# Approximate values from a learned model for known or invented materials (not calculations)

YCoF₇ [#14] by ML-r2SCAN+U => modulus of elasticity in shear 36 GPa
BaCr₄Ni₈Ir₃ [#21] by ML-r2SCAN => modulus of elasticity in shear 70 GPa